formula & space group & case & theory & remark & change of the net moment by a vacancy [μB] \\
\hline
In15SiSbTe2Se19 & Cmc2_1, no. 36 & neutral Si vacancy defect & ML-r²SCAN+rVV10 & - & 0.00 \\
Ba$_2$Ac$_3$O$_2$N$_2$H & No. 139 & neutral nitrogen vacancy defect & ML-r²SCAN+U & - & 0.00 \\
Be$_{13}$SnTe$_{14}$ & No. 156 & neutral tellurium vacancy defect & ML-r²SCAN+rVV10 & - & 0.00 \\
Cu3Pd4 & I4/mmm & neutral Cu vacancy & ML-DFT-r2SCAN & - & 0.00 \\
AgPO$_3$ & No. 2 & neutral oxygen vacancy defect & ML-DFT-r2SCAN & - & 0.00 \\
SrOs$_3$O$_9$ & No. 11 & neutral oxygen vacancy defect & ML-DFT-r2SCAN & - & 0.04 \\
Rb2ZrTeO6 & R3 & neutral O vacancy & ML-DFT-r2SCAN & - & 0.00 \\
Sr2GaCrO5 & Ima2 & neutral O vacancy & ML-DFT-r2SCAN & - & 0.00 \\
TiSi2O6 & Pbcn & neutral O vacancy & ML-DFT-r2SCAN & - & 0.01 \\
Hg4TeS3 & Pmm2 & neutral Hg vacancy & ML-r²SCAN+rVV10 & - & 0.00 \\
TlErS$_2$ & No. 62 & neutral sulfur vacancy defect & ML-DFT-r2SCAN & 4f moments left out & 0.00 \\
ZrSnO$_3$ & No. 1 & neutral oxygen vacancy defect & ML-r²SCAN+rVV10 & - & 0.00 \\